According to ML-r²SCAN, tetragonal CaLa₂Si₂ (P4/mbm) has a bulk resistivity times mean free path along the axis where the product is largest of 70 ×10⁻¹⁶ Ω m².

At the ML-r²SCAN level, triclinic Au₂Pd₅Co (P1) shows a bulk resistivity times mean free path along the axis where the product is largest of 17 ×10⁻¹⁶ Ω m².

At the ML-r²SCAN level, tetragonal Au₂Pd₂NiAlScBa₇ (I-4m2) shows a bulk resistivity times mean free path along the axis where the product is largest of 55 ×10⁻¹⁶ Ω m².

According to ML-r²SCAN, Ta3SrRh2 (P4/mmm) has a bulk resistivity times mean free path along the axis where the product is largest of 54 ×10⁻¹⁶ Ω m².

According to ML-r²SCAN, Hf4GePN2 (P-6m2) has a bulk resistivity times mean free path along the axis where the product is largest of 33 ×10⁻¹⁶ Ω m².

According to ML-r²SCAN, tetragonal Zr₄SrGe₄ (I422) has a bulk resistivity times mean free path along the axis where the product is largest of 33 ×10⁻¹⁶ Ω m².

At the ML-r²SCAN level, Y3FeSi3 (C2/m) shows a bulk resistivity times mean free path along the axis where the product is largest of 75 ×10⁻¹⁶ Ω m².

At the ML-r²SCAN level, monoclinic Ba₂Al₂Ga₄Fe₃SbPt₆ (C2/m) shows a bulk resistivity times mean free path along the axis where the product is largest of 78 ×10⁻¹⁶ Ω m².

At the ML-r²SCAN level, tetragonal CrCoSi₄ (P4/mmm) shows a bulk resistivity times mean free path along the axis where the product is largest of 25 ×10⁻¹⁶ Ω m².

At the ML-r²SCAN level, trigonal SnPtSr (P3m1) shows a bulk resistivity times mean free path along the axis where the product is largest of 31 ×10⁻¹⁶ Ω m².

At the ML-r²SCAN level, orthorhombic TaCu₂Fe₈ (Ama2) shows a bulk resistivity times mean free path along the axis where the product is largest of 18 ×10⁻¹⁶ Ω m².

At the ML-r2SCAN+rVV10 level, orthorhombic HgSc₅Te₆S (Pbcm) shows a bulk resistivity times mean free path along the axis where the product is largest of 204 ×10⁻¹⁶ Ω m².

According to ML-r²SCAN, tetragonal SnNiZr₄ (P4/mcc) has a bulk resistivity times mean free path along the axis where the product is largest of 24 ×10⁻¹⁶ Ω m².

According to ML-r²SCAN, orthorhombic TiVAs (Pnma) has a bulk resistivity times mean free path along the axis where the product is largest of 33 ×10⁻¹⁶ Ω m².

According to ML-r²SCAN, Y3MoGa3Sn2 (P-62m) has a bulk resistivity times mean free path along the axis where the product is largest of 56 ×10⁻¹⁶ Ω m².

According to ML-r²SCAN, monoclinic AlSc₆Mg₂La₁₈ (Cm) has a bulk resistivity times mean free path along the axis where the product is largest of 44 ×10⁻¹⁶ Ω m².

At the ML-r²SCAN level, tetragonal In₃Ag₂VLa₃ (I4/mmm) shows a bulk resistivity times mean free path along the axis where the product is largest of 44 ×10⁻¹⁶ Ω m².

According to ML-r2SCAN+rVV10, La6P5F (R3m) has a bulk resistivity times mean free path along the axis where the product is largest of 42 ×10⁻¹⁶ Ω m².

At the ML-r²SCAN level, trigonal V₃Mn₄Ta₃Mg₈ (P-3m1) shows a bulk resistivity times mean free path along the axis where the product is largest of 82 ×10⁻¹⁶ Ω m².

At the ML-r²SCAN level, rhombohedral Rh₃Sn₄Cu₅La₁₂ (R-3m) shows a bulk resistivity times mean free path along the axis where the product is largest of 53 ×10⁻¹⁶ Ω m².

At the ML-r²SCAN level, monoclinic SnIr₂Nd₈ (C2) shows a bulk resistivity times mean free path along the axis where the product is largest of 40 ×10⁻¹⁶ Ω m².

According to ML-r²SCAN, monoclinic TiCuV₂ (P2₁/m) has a bulk resistivity times mean free path along the axis where the product is largest of 25 ×10⁻¹⁶ Ω m².

According to ML-r²SCAN, Zr3FeNiPd2Pt2 (Cm) has a bulk resistivity times mean free path along the axis where the product is largest of 29 ×10⁻¹⁶ Ω m².

According to ML-r²SCAN, rhombohedral TiHf₁₂O₇ (R-3) has a bulk resistivity times mean free path along the axis where the product is largest of 64 ×10⁻¹⁶ Ω m².